triclinic Hf7Mn2Ga2Ni6 (P1)
functional: ML-PBEsol + spin-orbit coupling
resistivity at 300 K: 153 μΩ cm

hexagonal V2CF (P6_3/mmc)
functional: ML-DFT-r2SCAN
resistivity at 300 K: 48 μΩ cm